Surrogate-model predictions

[ML-estimated r²SCAN] fluorite-type nickel disilicide, Mo–vacancy pair moving on the Si sublattice: migration barrier = 1.95 eV
[ML-HSE] anatase titanium dioxide, interstitial Ru (Ru_i) diffusion, q=+3: migration barrier = 1.48 eV
[surrogate HSE] 3C-silicon carbide, interstitial Zn (Zn_i) diffusion, q=0: migration barrier = 1.54 eV
[ML-HSE] germanium, interstitial Nb (Nb_i) diffusion, q=+2: migration barrier = 1.53 eV
[ML-estimated HSE] aluminum arsenide, interstitial Ga (Ga_i) diffusion, q=+1: migration barrier = 1.2 eV
[ML-r²SCAN] InP (space group F-43m), H migration by the interstitial mechanism, zinc-blende, charge -1: migration barrier = 1.12 eV
[ML-predicted r²SCAN] α-quartz silica, interstitial Te (Te_i) diffusion, q=-2: migration barrier = 0.62 eV
[ML-estimated HSE] magnesium oxide, C–vacancy pair moving on the O sublattice, q=+2: migration barrier = 2.88 eV
[ML-estimated r²SCAN] rhombohedral yttrium oxyfluoride, interstitial W (W_i) diffusion, q=+6: migration barrier = 2.47 eV
[ML-r²SCAN] θ-alumina, S–vacancy pair moving on the O sublattice, q=-2: migration barrier = 4.62 eV
[ML-estimated r²SCAN] hexagonal boron nitride, interstitial Cr (Cr_i) diffusion, q=0: migration barrier = 0.28 eV
[ML-r²SCAN] tetragonal zirconia, interstitial Pt (Pt_i) diffusion, q=0: migration barrier = 1.51 eV
[ML-r²SCAN] α-quartz germanium dioxide, interstitial Mo (Mo_i) diffusion, q=+2: migration barrier = 1.12 eV
[estimated r²SCAN] zinc telluride, interstitial Be (Be_i) diffusion, q=+2: migration barrier = 0.55 eV
[ML-predicted r²SCAN] bixbyite indium oxide, Ba–vacancy pair moving on the In sublattice, q=-4: migration barrier = 2.42 eV
[ML-predicted r²SCAN] silicon, interstitial I (I_i) diffusion, q=+1: migration barrier = 1.79 eV
[ML-r²SCAN] gallium phosphide, interstitial Mo (Mo_i) diffusion, q=+4: migration barrier = 1.93 eV
[ML-r²SCAN] LaAlO3 (space group R-3c), Hf migration by the interstitial mechanism, rhombohedral, charge +4: migration barrier = 3.28 eV
[ML-r²SCAN] zinc selenide, interstitial Br (Br_i) diffusion, q=+3: migration barrier = 1.03 eV
[surrogate r²SCAN] Sc2O3 (space group Ia-3), Ag migration by the vacancy mechanism, bixbyite, on Sc's site, paired with a vacancy of Sc, charge -4: migration barrier = 2.33 eV
[ML-estimated HSE] CdTe (space group F-43m), F migration by the vacancy mechanism, zinc-blende, on Te's site, paired with a vacancy of Te, charge +1: migration barrier = 1.95 eV
[estimated r²SCAN] GaSb (space group F-43m), Pd migration by the interstitial mechanism, zinc-blende, charge +2: migration barrier = 0.7 eV
[ML-predicted HSE] HfO2 (space group Pca21), Se migration by the vacancy mechanism, polar orthorhombic, on O's site, paired with a vacancy of O, charge 0: migration barrier = 3.04 eV
[estimated r²SCAN] Si2N2O (space group Cmc21), Cu migration by the interstitial mechanism, orthorhombic, charge +2: migration barrier = 0.39 eV